Compound, Space group, System, Method, Lattice thermal diffusivity [mm²/s]
monoclinic Ag4Ba4Si2Te9, C2, at 300 K, ML-r2SCAN+rVV10, 0.321
triclinic Nb3O8Sr2, P-1, at 300 K, ML-r2SCAN+U, 2.11
trigonal Cu9F14O2, P-3, at 300 K, ML-r²SCAN, 0.74
Zn4DyFeO7, P63/mmc, at 300 K, ML-r²SCAN, 5.0
Rb3BiTe3, P-3m1, at 300 K, ML-r2SCAN+rVV10, 0.54
monoclinic CaGe2MgO10Ti2, P21, at 300 K, ML-r²SCAN, 1.40
triclinic O8Th3Ti, P-1, at 300 K, ML-r²SCAN, 1.47
monoclinic Ag2Cr2S6Sc, C2/m, at 300 K, ML-r²SCAN, 1.74
triclinic rubidium polyphosphate, P-1, at 300 K, ML-r²SCAN, 0.42
monoclinic LaO2, C2/c, at 300 K, ML-r²SCAN, 3.07
orthorhombic CsEr2Li3Te5, Cmcm, at 300 K, ML-r2SCAN+rVV10, 0.98
triclinic BiMgO5P, P-1, at 300 K, ML-r²SCAN, 1.84